At the ML-r²SCAN+rVV10 level, trigonal MgIn<sub>4</sub>S<sub>7</sub> in P-3m1, No. 164 shows a v<sub>l</sub> of 3.96 km/s. At the ML-r²SCAN level, monoclinic La<sub>7</sub>Zn<sub>5</sub>GaGe<sub>7</sub> in C2/m, No. 12 shows a v<sub>l</sub> of 4.47 km/s. According to ML-r²SCAN, cubic YScPdAg in F-43m, No. 216 has a v<sub>l</sub> of 4.26 km/s. At the ML-r²SCAN level, Ca₆RuIrPt₂ in R3, No. 146 shows a v<sub>l</sub> of 3.73 km/s. At the ML-r²SCAN level, tetragonal ZrPd<sub>2</sub>Si<sub>2</sub> in I4/mmm, No. 139 shows a v<sub>l</sub> of 5.83 km/s. According to ML-r²SCAN, cubic Zn<sub>26</sub>AlS<sub>27</sub> in F-43m, No. 216 has a v<sub>l</sub> of 5.45 km/s. At the ML-r²SCAN level, monoclinic Mn<sub>2</sub>Co<sub>2</sub>Si<sub>2</sub>SnW in C2/m, No. 12 shows a v<sub>l</sub> of 5.34 km/s. According to ML-r²SCAN, tetragonal La<sub>6</sub>MgScAg<sub>4</sub> in P4/mmm, No. 123 has a v<sub>l</sub> of 3.27 km/s. At the ML-r²SCAN level, orthorhombic CaTh(PO<sub>4</sub>)<sub>2</sub> in Pnma, No. 62 shows a v<sub>l</sub> of 5.86 km/s. According to ML-r²SCAN, cubic CaY<sub>7</sub> in Fm-3m, No. 225 has a v<sub>l</sub> of 4.03 km/s. According to ML-r²SCAN+rVV10, La6Sn2NF in Fm-3m has a v<sub>l</sub> of 4.11 km/s. At the ML-r²SCAN level, Hf2N in I41/amd shows a v<sub>l</sub> of 4.95 km/s. According to ML-r²SCAN+rVV10, Cu2Hg2SnSe5 in P1 has a v<sub>l</sub> of 3.41 km/s. At the ML-r²SCAN level, rhombohedral Ge<sub>2</sub>Co<sub>2</sub>Al in R-3m, No. 166 shows a v<sub>l</sub> of 5.76 km/s. According to ML-r²SCAN, tetragonal Ta<sub>3</sub>Ni<sub>2</sub> in P4/mbm, No. 127 has a v<sub>l</sub> of 4.90 km/s. According to ML-r²SCAN, rhombohedral Mg<sub>2</sub>Pd<sub>4</sub>CuSn in R-3m, No. 166 has a v<sub>l</sub> of 4.36 km/s. According to ML-r²SCAN, tetragonal Sr<sub>3</sub>YMg<sub>4</sub> in P4/mmm, No. 123 has a v<sub>l</sub> of 4.08 km/s. According to ML-r²SCAN, rhombohedral YMgPdCu in R3m, No. 160 has a v<sub>l</sub> of 4.35 km/s. At the ML-r²SCAN level, Mn3Si2S2 in R-3m shows a v<sub>l</sub> of 5.60 km/s. At the ML-r²SCAN level, orthorhombic CuHfNi<sub>4</sub>Si<sub>2</sub> in Amm2, No. 38 shows a v<sub>l</sub> of 5.80 km/s. At the ML-r²SCAN level, orthorhombic Hg<sub>2</sub>RuH<sub>4</sub> in Cmcm, No. 63 shows a v<sub>l</sub> of 2.82 km/s. According to ML-r²SCAN+U, AgMnCrO6 in P-31c has a v<sub>l</sub> of 6.08 km/s. According to ML-r²SCAN, orthorhombic Sr<sub>2</sub>AgHfS<sub>5</sub> in Cmc2<sub>1</sub>, No. 36 has a v<sub>l</sub> of 4.05 km/s. According to ML-r²SCAN, ZnInAg8Pt6 in P-3m1 has a v<sub>l</sub> of 3.88 km/s. At the ML-r²SCAN+U level, monoclinic Hf<sub>2</sub>Ti<sub>2</sub>NiB<sub>2</sub>O<sub>11</sub> in P2<sub>1</sub>, No. 4 shows a v<sub>l</sub> of 7.21 km/s. According to ML-r²SCAN+U, tetragonal Pa<sub>3</sub>NbNi<sub>4</sub>Sb<sub>4</sub>O<sub>24</sub> in P4<sub>2</sub>nm, No. 102 has a v<sub>l</sub> of 6.39 km/s. According to ML-r²SCAN, CuSb4S8 in F-43m has a v<sub>l</sub> of 4.08 km/s. According to ML-r²SCAN, cubic HfFeCuIn in F-43m, No. 216 has a v<sub>l</sub> of 4.44 km/s. According to ML-r²SCAN, cubic WFe<sub>4</sub>In in F-43m, No. 216 has a v<sub>l</sub> of 5.17 km/s. According to ML-r²SCAN, orthorhombic ScAgHfSe<sub>3</sub> in Cmcm, No. 63 has a v<sub>l</sub> of 3.85 km/s. At the ML-r²SCAN level, orthorhombic BaYZn<sub>6</sub>Ni<sub>2</sub> in Amm2, No. 38 shows a v<sub>l</sub> of 3.89 km/s. At the ML-r²SCAN level, trigonal CaBiTaO<sub>6</sub> in P-31c, No. 163 shows a v<sub>l</sub> of 4.80 km/s.